K3AgNb4O12 in Im-3 by ML-HSE06 -> ε_∞ 5.33
Sr3SnS4 in Pmn2_1 by ML-HSE06 -> ε_∞ 5.53
CaV2O6 in P-31m by ML-r2SCAN+U and HSE06 -> ε_∞ 5.55
Mg4ZnS5 in I4/m by ML-r2SCAN -> electronic part of the relative permittivity at the r²SCAN level 5.46
KTlLa4O4Te3 in Cmmm by ML-r2SCAN -> ε_∞ 6.57
Y2CO5 in Cmcm by ML-r2SCAN -> ε_∞ 3.42
CsAuF4 in I4/mcm by ML-HSE06 -> ε_∞ 2.22
RbAuF4 in I4/mcm by ML-HSE06 -> ε_∞ 2.18
Be5O8 in R-3m by ML-HSE06 -> ε_∞ 2.78
LaSiO3F in Cc by ML-r2SCAN -> electronic part of the relative permittivity at the r²SCAN level 3.13
Bi2CoO(TeO3)2Cl3 in P2_1/m by ML-r2SCAN+U+rVV10 and HSE06 -> ε_∞ 4.76
Zn5Te4S in Imm2 by ML-r2SCAN -> electronic part of the relative permittivity at the r²SCAN level 7.40